Approximate values: calculated results with some random noise added.

Within the approximate r2SCAN (Ansatz) approximation, the energy of segregation per defect for a Σ = 5 (210) boundary in cobalt containing sulfur in interstitial void 1 takes the value about -2.33 eV.
If you need the energy of segregation per defect for a (10-11) grain boundary in ruthenium with interstitial oxygen at both site 1 and site 2, approximate r2SCAN (VASP, on a learned potential's structure, cutoff ev: 450, mesh ang: 32, semicore: True) gives about -1.6 eV.
For reference, the approximate r2SCAN (VASP) energy of segregation per defect for the Co Σ9(221) GB + N (interstitial, site 1) is about -1.01 eV.
The predicted energy of segregation per defect for a Σ13(320) CSL boundary in Mo whose spacious atomic site and crowded atomic site are both vacant, using approximate r2SCAN (Ansatz, on a learned potential's structure, mesh ang: 32), is about -1.55 eV.
Approximate LDA (VASP, on a learned potential's structure, mesh ang: 32) energy of segregation per defect for a Σ27(115) grain boundary in Rh with P at interstitial site 1: -1.4 eV.
System: a Σ27(552) grain boundary in Mo with S at interstitial site 1; functional: approximate HSE06 (Ansatz, on a learned potential's structure, coarse mesh); energy of segregation per defect: about -2.94 eV.
We report the approximate r²SCAN energy of segregation per defect for a (11-23) grain boundary in Ru with C in hole 2 and its roomy atom taken out and O for its tight atom as -1.8 eV.
As for a Σ = 11 (113) CSL boundary in copper modeled in a 2-fold cell with one O atom in void 1 and another in void 2, the energy of segregation per defect with approximate r2SCAN (Ansatz, on a learned potential's structure, mesh ang: 32) comes out at about -0.67 eV.
Approximate r2SCAN (Ansatz, on a learned potential's structure, mesh ang: 32) puts the energy of segregation per defect for a Σ3(112) grain boundary in Cu with O at interstitial site 1 at -0.68 eV.
The approximate r2SCAN (Ansatz, on a learned potential's structure, mesh ang: 32) value of the energy of segregation per defect for a Σ3 twist (110) grain boundary in W with O in hole 1 is -1.7 eV.
The energy of segregation per defect that approximate r2SCAN+rVV10 (Ansatz, mesh ang: 32) assigns to a Σ11(113) grain boundary in Co with N in hole 1, in a 2-fold cell is about -0.77 eV.
For a Σ = 5 (310) copper grain boundary with silicon segregated to the tight substitutional site, the energy of segregation per defect expected from approximate r²SCAN is -0.22 eV.
For the energy of segregation per defect of a (11-22) grain boundary in Ru with S at interstitial site 1 and vacancies at both the expanded site and the compressed site, approximate r²SCAN yields -1.67 eV.
With the approximate r2SCAN (VASP, on a learned potential's structure, cutoff ev: 450, mesh ang: 32) functional, the energy of segregation per defect for the Σ13(320) boundary of Cu with S segregated to both interstitial position 1 and the spacious substitutional site works out to -1.20 eV.
Estimated energy of segregation per defect for a Σ3(112) grain boundary in Cu with S at interstitial site 1, O at interstitial site 2 and substitutional O at the tight site (approximate r2SCAN (VASP, on a learned potential's structure, cutoff ev: 450, mesh ang: 32)): -0.63 eV.
